Predictions of a model fitted to DFT for real and hypothetical materials (not calculations).

Formula, Symmetry, Case, Method, Work function [eV]
La8Al8Co7Ir, P4/nmm, (112) surface, ML-r²SCAN, 3.0